Machine-learning estimates for known or invented materials (not calculations).

crystal  space group  system  functional  E_surf [J m-2]
MgV2TeO9  Pm  (001) surface  ML-r2SCAN  0.48
orthorhombic dipotassium nickel tetrafluoride(110) surface  Pbam  -  ML-r2SCAN  0.41